Approximate values from a learned model for real and hypothetical materials (not first-principles results)

When an Y₃Si₅/InGaAs₂(110) stack is calculated with ML-r2SCAN, the specific interfacial energy is -0.08 J/m². When a Ti₃Pd₅/AlGaN₂(0001) stack is calculated with ML-r2SCAN, the specific interfacial energy is 0.80 J/m². When a W₅Si₃/Si(110) stack, with interfacial Sc is calculated with ML-r2SCAN, the specific interfacial energy is 0.81 J/m². When a LaS/BeTe(110) stack is calculated with ML-r2SCAN, the specific interfacial energy is -0.07 J/m². When a ScNiGa₂/SiGe(100) stack is calculated with ML-r2SCAN, the specific interfacial energy is 0.67 J/m². We ran ML-r2SCAN on a TiB₂/CdTe(001) stack and found that its specific interfacial energy is 2.22 J/m². When V on ZnS(110) is calculated with ML-r2SCAN, the specific interfacial energy is 0.09 J/m². When a PtPb₄/Si(100) stack is calculated with ML-r2SCAN, the specific interfacial energy is 0.62 J/m². We ran ML-r2SCAN on a Ni₃Si/InAs(100) stack and found that its specific interfacial energy is 1.25 J/m². When Tb on ZnO(0001) is calculated with ML-r2SCAN, the specific interfacial energy is -7.10 J/m². We ran ML-r2SCAN on a Zr₂Rh/Ga₂AsSb(001) stack and found that its specific interfacial energy is -0.35 J/m². When ReO3 on 6H-SiC(0001) is calculated with ML-r2SCAN, the specific interfacial energy is -3.30 J/m².